Estimated by a model fitted to DFT

According to ML-estimated r2SCAN+rVV10, Pm-3m Po(100) on P21/c LaVO4(001) (remark: this method failed a lab check: work of separation) has an ideal work of separation of 0.39 J m-2.
At the ML-estimated r2SCAN+rVV10 level, rhombohedral CuAlO2 (11-20)/hexagonal WSe2 (0001) shows an ideal work of separation of 0.44 J m-2.
At the ML-estimated r2SCAN+rVV10 level, rock-salt PaAs (100)/rhombohedral PdCoO2 (01-15) shows an ideal work of separation of 3.32 J m-2.
According to ML-estimated r2SCAN+rVV10, monoclinic Nb2O5 (100)/cubic Mg2Sn (111) has an ideal work of separation of 1.04 J m-2.